At the ML-r2SCAN level, CrAu2 (I4/mmm) shows a plasma frequency along the direction where it is highest of 5.09 eV.

According to ML-r2SCAN, ScPdZn (Cmcm) has a reflectivity for light of wavelength 550 nm of 47.4 %.

According to ML-HSE06, Na₉Cu₃ReI₁₂Br₃ (Cc) has a predicted direct gap Eg^dir of 2.15 eV.

According to ML-r2SCAN, Na3Li5MgZnAs4 (C2) has an elastic modulus (E) of 68 GPa.

At the ML-r2SCAN level, Ag2Pd6Pt (C2/m) shows a cell volume per atom of 15.5 Å³/atom.

At the ML-r2SCAN+rVV10 shifted to the HSE06 gap level, aluminium niobate (C2/m) shows a refractive index n (λ = 589 nm) of 2.01.

According to ML-r2SCAN, In₂Ti₂Nb₂N₃ (P3̄m1) has a hyperbolic bandwidth of 0.000 eV.

According to ML-r2SCAN, La₁₀Zr₂GaCo₃Ag₈ (P2/c) has an elastic modulus (E) of 47.4 GPa.

At the ML-r2SCAN level, NbPd2Zn (P4/mmm) shows a real part of the dielectric constant at a wavelength of 633 nm of -6.9.

According to ML-r2SCAN + spin-orbit coupling, SiGePBr₄Cl₂ (P1̄) has a VB spin splitting of 0.00 meV.

According to ML-r2SCAN+rVV10, cesium hexabromopalladate (Fm3̄m) (temp. 300 K) has a median group velocity vg of the heat carriers of 1.29 km s⁻¹.

At the ML-r2SCAN + spin-orbit coupling level, La(OH)Br2 (Pnma) shows a linear-in-k valence-band spin-splitting parameter of 0.0000 eV Å.

At the ML-r2SCAN level, La₂Au₄In₃ (P3̄m1) shows an interband contribution to ε2 at 3 eV of 8.5.

At the ML-r2SCAN level, CaAgIn (P6̄2m) shows a reflectivity for light of wavelength 633 nm of 67.3 %.

At the ML-r2SCAN level, SrLaSb₄Rh₂ (P3̄m1) shows a ρ_calc of 7.28 g/cm³.

According to ML-r2SCAN, LuPtTi (P-62m) has an interband contribution to ε2 at 1 eV of 29.6.

According to ML-r2SCAN, Ni₅AuZn₆ (Cmmm) has a ρ_calc of 10.1 g/cm³.

According to ML-r2SCAN, Ir₅In (Cmmm) has a cohesive energy including spin-orbit coupling of 5.69 eV atom⁻¹.

At the ML-r2SCAN level, a neutral V_Tc center in Tc₅BeSi₂ (I4/mcm) (at the Tc-rich extreme) shows a formation energy of the unrelaxed defect of 1.70 eV.

According to ML-r2SCAN+rVV10, Bi₆S₅O₁₁ (P1̄) has a density of states effective mass of holes of 3.47 m₀.

According to ML-r2SCAN, SrCaCl₄ (P4/mmm) has a 44 component of the elastic stiffness tensor in Voigt notation of 17.3 GPa.

At the ML-r2SCAN+rVV10 and r2SCAN level, AgSb₅S₈ (F4̄3m) shows a magnitude of the hydrostatic piezoelectric coefficient dh of 0.00 pC/N.

At the ML-r2SCAN+rVV10 level, Ca₅Ru₂S₂ (C222) shows a transport spin polarisation of -5 %.

According to ML-r2SCAN+rVV10, the B-ended NbB₂(0001)/Ta(110) interface (remark: this method failed a lab check) has a θc of 11 degrees.